Machine-learning estimates, not calculations

R-3m RbTbSe2(10-14) on Fm-3m K2Pt(110) was studied in ML-predicted r2SCAN+rVV10, where its work of separation W_sep equals 0.6 J m-2.
P213 PtAl(111) on P-3m1 SiTe2(10-10) was studied in ML-predicted r2SCAN+rVV10, where its work of separation W_sep equals 2 J m-2.
Within ML-predicted r2SCAN+rVV10, P-62m TaN(10-11)/Pnma SrGd2O4(001) (remark: this method failed a lab check: work of separation) is found to have a work of separation W_sep of 2.1 J m-2.
Within ML-predicted r2SCAN+rVV10, I4/mmm TiAl3(101)/P6_3/mmc Nb2GaC(0001) is found to have a work of separation W_sep of 4 J m-2.
R-3c CaCO3(21-34) on Fddd RuAl2(001) was studied in ML-predicted r2SCAN+rVV10, where its work of separation W_sep equals 0.7 J m-2.
Within ML-predicted r2SCAN+rVV10, Pm-3m SrMg(110)/R-3m PdCoO2(01-12) is found to have a work of separation W_sep of 2.5 J m-2.
Pm-3m NdCd(110) on Fdd2 Sr3P4(110) was studied in ML-predicted r2SCAN+rVV10 (remark: this method failed a lab check: work of separation), where its work of separation W_sep equals 1.4 J m-2.
Within ML-predicted r2SCAN+rVV10, Pnma ScAlO3(100)/F-43m BeS(100) is found to have a work of separation W_sep of 1.6 J m-2.
Within ML-predicted r2SCAN+rVV10, P2_1/m HfTe3(001)/Pnnm OsP2(101) (remark: this method failed a lab check: work of separation) is found to have a work of separation W_sep of 1 J m-2.
Within ML-predicted r2SCAN+rVV10, Pnnm CuSe2(010)/R-3c Al6Ge5(10-11) (remark: this method failed a lab check: work of separation) is found to have a work of separation W_sep of 1.4 J m-2.
Pnnm PtO2(010)/P-3m1 HfSe2(0001) was studied in ML-predicted r2SCAN+rVV10, where its work of separation W_sep equals 0.3 J m-2.
Pnma Ni2Ge(001)/Pnma SrCaSn(100) was studied in ML-predicted r2SCAN+rVV10 (remark: this method failed a lab check: work of separation), where its work of separation W_sep equals 1.9 J m-2.
Within ML-predicted r2SCAN+rVV10, Fm-3m ZrB12(111) on I4/mmm TiAl3(001) is found to have a work of separation W_sep of 5.3 J m-2.
Within ML-predicted r2SCAN+rVV10, P42/mnm MoO2(101) on R-3m Sr3V2O8(01-12) (remark: this method failed a lab check: work of separation) is found to have a work of separation W_sep of 1.2 J m-2.
Within ML-predicted r2SCAN+rVV10, Fm-3m VH2(110)/Im-3m Li(110) is found to have a work of separation W_sep of 1.7 J m-2.
P-43m Cu3NbSe4(100)/P4/nmm Ba2OTe(001) was studied in ML-predicted r2SCAN+rVV10, where its work of separation W_sep equals 0.7 J m-2.